Machine-learning estimates, not calculations

formula  theory  remark  work of separation W_sep [J/m^2]
In(001) grown on ZrW₂(100)  surrogate r2SCAN+rVV10  -  3.3
P63/mmc ZrNi3(0001) on P4/nmm BiOCl(001)  surrogate r2SCAN+rVV10  this method failed a lab check: work of separation  0.8
Ti₃InN(100) grown on VP(101̄0)  surrogate r2SCAN+rVV10  -  3.1
P4/mmm NbRu(110) on R-3m PtCoO2(11-20)  surrogate r2SCAN+rVV10  -  4.1
anatase-structured TiO₂(001)/Cu(001) interface  surrogate r2SCAN+rVV10  this method failed a lab check: a work of adhesion's change between two substrates  1.1
KN₃(112) grown on SiSe₂(010)  surrogate r2SCAN+rVV10  -  0.2
Fm-3m Ag(111) on Fm-3m Li2O(111)  surrogate r2SCAN+rVV10  this method failed a lab check: work of separation  0.6
PbClF(001) grown on ZnSb₂O₆(100)  surrogate r2SCAN+rVV10  -  0.4
YPtSb(100) grown on PdS(001)  surrogate r2SCAN+rVV10  -  2
HfW₂(100) grown on Nb₂AlC(0001)  surrogate r2SCAN+rVV10  -  5
CuZn(110) on MoO2(100) (tugarinovite structure)  surrogate r2SCAN+rVV10  this method has passed no lab check, and failed one on pairs that react  1.4
SrPd₅(101̄0) grown on Mo₂N(001)  surrogate r2SCAN+rVV10  -  3.3
ZrNi₃(0001) grown on InS(010)  surrogate r2SCAN+rVV10  this method failed a lab check: work of separation  2.5
F-43m CdS(110) on Fm-3m LiI(100)  surrogate r2SCAN+rVV10  -  0.3
RbHoO₂(101̄4) grown on monoclinic Ga₂O₃(100)  surrogate r2SCAN+rVV10  -  0.9
CuAu₃(100) grown on YGa₂(101̄1)  surrogate r2SCAN+rVV10  -  2.8
I4/mmm NbGa3(001) on P63/mmc Sr(0001)  surrogate r2SCAN+rVV10  -  1.9
Pnma PtGe(101) on Pnma LaScO3(100)  surrogate r2SCAN+rVV10  this method failed a lab check: work of separation  1.2
FeCo(110) grown on Co₂B(101)  surrogate r2SCAN+rVV10  -  4.2
I4/mcm Fe2B(001) on Pnma Ca2Sn(001)  surrogate r2SCAN+rVV10  this method failed a lab check: work of separation  2
Y₂BiO₂(001) grown on tetragonal YSi₂(101)  surrogate r2SCAN+rVV10  -  2.2
TaNi₃(010) grown on Mo₃Ga(110)  surrogate r2SCAN+rVV10  -  5.6
YCo₅(101̄0) grown on LaCuO₂(011̄2)  surrogate r2SCAN+rVV10  this method failed a lab check: work of separation  1.4
Ca₂AsI(101̄4) grown on Na₃OCl(100)  surrogate r2SCAN+rVV10  -  1.5